Surrogate-model predictions

formula & theory & remark & interfacial work of separation [J/m2] \\
\hline
Ru$_7$B$_3$(10-10)/Gd$_3$BiO$_3$(001) interface & ML-r2SCAN+rVV10 & this method failed a lab check: work of separation & 2.2 \\
Fm-3m Ir(100) on Pn-3m Ag2O(110) & ML-r2SCAN+rVV10 & this method failed a lab check: work of separation & 3 \\
Zr$_5$Si$_3$(0001)/PbF$_2$(111) interface & ML-r2SCAN+rVV10 & this method failed a lab check: work of separation & 1.8 \\
Nb$_{21}$S$_8$(110)/Mg(10-10) interface & ML-r2SCAN+rVV10 & - & 2.5 \\
Mo(100)/PtGe$_2$(110) interface & ML-r2SCAN+rVV10 & - & 3.7 \\
CuCl(100)/SrH$_2$(100) interface & ML-r2SCAN+rVV10 & - & 1.1 \\
Tm$_2$O$_2$S(0001)/Rb$_2$O(111) interface & ML-r2SCAN+rVV10 & - & 0.5 \\
Fm-3m Fe3Si(100) on Pm-3m LaAlO3(110) & ML-r2SCAN+rVV10 & this method failed a lab check: work of separation & 1.9 \\
WSi$_2$(001)/Ca$_3$BiN(100) interface & ML-r2SCAN+rVV10 & this method failed a lab check: work of separation & 1.9 \\
Fm-3m Ca(100) on I4/mmm VNi3(001) & ML-r2SCAN+rVV10 & - & 2.4 \\
ZnSiN$_2$(010)/CaMoO$_4$(001) interface & ML-r2SCAN+rVV10 & - & 2 \\
Cmmm Ta5B6(010) on Cmcm Nb2B3(010) & ML-r2SCAN+rVV10 & - & 6.2 \\